Surrogate-model predictions

crystal; method; remark; result
orthorhombic YSi(001)/orthorhombic Sr₃GeO(010) junction; ML-r²SCAN+rVV10; this method failed a lab check: work of separation; work per unit area to separate the interface into two free surfaces 1.15 J m-2
cubic VTc(110)/cubic Cr(110) junction; ML-r²SCAN+rVV10; -; work per unit area to separate the interface into two free surfaces 5.7 J m-2
hexagonal Ta₄AlC₃(0001)/rhombohedral Bi(0001) junction; ML-r²SCAN+rVV10; -; work per unit area to separate the interface into two free surfaces 1.52 J m-2
orthorhombic PbBr₂(001)/orthorhombic BaZnOS(011) junction; ML-r²SCAN+rVV10; -; work per unit area to separate the interface into two free surfaces 0.48 J m-2
P4/mmm NbRu(101) on P42/mmc PtS(101); ML-r²SCAN+rVV10; this method failed a lab check: work of separation; work per unit area to separate the interface into two free surfaces 3.13 J m-2
hexagonal MoN(10-10)/tetragonal Mo₂B(001) junction; ML-r²SCAN+rVV10; -; work per unit area to separate the interface into two free surfaces 5.18 J m-2
Fm-3m TaC(100) on P-3m1 SiTe2(10-10); ML-r²SCAN+rVV10; -; work per unit area to separate the interface into two free surfaces 0.78 J m-2
hexagonal Al₅C₃N(0001)/rhombohedral TlBiTe₂(0001) junction; ML-r²SCAN+rVV10; -; work per unit area to separate the interface into two free surfaces 0.49 J m-2
tetragonal TiAl₃(001)/orthorhombic SrNb₆O₁₆(010) junction; ML-r²SCAN+rVV10; this method failed a lab check: work of separation; work per unit area to separate the interface into two free surfaces 2.28 J m-2
orthorhombic Pt₂Ge₃(100)/orthorhombic Cu₂ZnSiS₄(010) junction; ML-r²SCAN+rVV10; this method failed a lab check: work of separation; work per unit area to separate the interface into two free surfaces 1.16 J m-2
cubic HoN(100)/orthorhombic Mg₂PN₃(100) junction; ML-r²SCAN+rVV10; -; work per unit area to separate the interface into two free surfaces 1 J m-2
hexagonal TaB₂(0001)/trigonal TiS₂(0001) junction; ML-r²SCAN+rVV10; this method failed a lab check: work of separation; work per unit area to separate the interface into two free surfaces 2.88 J m-2
tetragonal Co₂B(211)/cubic DyH₂(111) junction; ML-r²SCAN+rVV10; -; work per unit area to separate the interface into two free surfaces 2.65 J m-2
cubic NdTe(100)/tetragonal LaSF(101) junction; ML-r²SCAN+rVV10; this method failed a lab check: work of separation; work per unit area to separate the interface into two free surfaces 0.77 J m-2
cubic LaNi₂(111)/cubic PrN(100) junction; ML-r²SCAN+rVV10; this method failed a lab check: work of separation; work per unit area to separate the interface into two free surfaces 1.57 J m-2
Pm-3m SrHg(100) on Fd-3m SrPd2(100); ML-r²SCAN+rVV10; -; work per unit area to separate the interface into two free surfaces 2.01 J m-2
Mg(0001) on N-terminated MoN(11−20); ML-r²SCAN+rVV10; this method has passed no lab check, and failed one on pairs that react; reversible work per unit area to separate the interface into two free surfaces 1.84 J m-2
tetragonal Sn(110)/cubic Cu₃Au(100) junction; ML-r²SCAN+rVV10; -; work per unit area to separate the interface into two free surfaces 2.3 J m-2
RuAl(110) on KBr(110) (rock salt structure); ML-r²SCAN+rVV10; this method failed a lab check: a work of adhesion's change between two substrates; reversible work per unit area to separate the interface into two free surfaces 0.51 J m-2
Pm-3m YbIn(110) on Fd-3m NdPt2(110); ML-r²SCAN+rVV10; -; work per unit area to separate the interface into two free surfaces 2.88 J m-2
cubic Po(100)/orthorhombic Ca₃VN₃(001) junction; ML-r²SCAN+rVV10; this method failed a lab check: work of separation; work per unit area to separate the interface into two free surfaces 1.29 J m-2
hexagonal Tm(0001)/tetragonal CoSn₂(100) junction; ML-r²SCAN+rVV10; -; work per unit area to separate the interface into two free surfaces 2.92 J m-2
Al(111) on Nb2O5(100) (B-type pentoxide structure); ML-r²SCAN+rVV10; this method failed a lab check: a work of adhesion's change between two substrates; reversible work per unit area to separate the interface into two free surfaces 1.2 J m-2
cubic Sc₃InN(100)/cubic MnO(100) junction; ML-r²SCAN+rVV10; this method failed a lab check: work of separation; work per unit area to separate the interface into two free surfaces 2.81 J m-2
Fd-3m Ge(100) on Ibam SiSe2(010); ML-r²SCAN+rVV10; -; work per unit area to separate the interface into two free surfaces 0.3 J m-2
cubic Cs(110)/cubic NbN(100) junction; ML-r²SCAN+rVV10; -; work per unit area to separate the interface into two free surfaces 0.54 J m-2
tetragonal BaNb₇O₉(001)/cubic BaMoO₃(100) junction; ML-r²SCAN+rVV10; -; work per unit area to separate the interface into two free surfaces 2.89 J m-2
cubic ScPd₃(110)/rhombohedral CuInO₂(11-20) junction; ML-r²SCAN+rVV10; this method failed a lab check: work of separation; work per unit area to separate the interface into two free surfaces 2.88 J m-2
cubic ZrRh₃(111)/monoclinic Pt₃Si(11-1) junction; ML-r²SCAN+rVV10; -; work per unit area to separate the interface into two free surfaces 4.6 J m-2
cubic Fe(110)/cubic V₃Ge(111) junction; ML-r²SCAN+rVV10; -; work per unit area to separate the interface into two free surfaces 4.41 J m-2
tetragonal MoO₂(001)/orthorhombic InI(010) junction; ML-r²SCAN+rVV10; this method failed a lab check: work of separation; work per unit area to separate the interface into two free surfaces 0.95 J m-2
P63/mmc TaS2(0001) on Pmc21 ScAlN2(100) [wurtzite (11-20)]; ML-r²SCAN+rVV10; this method failed a lab check: work of separation; work per unit area to separate the interface into two free surfaces 1.05 J m-2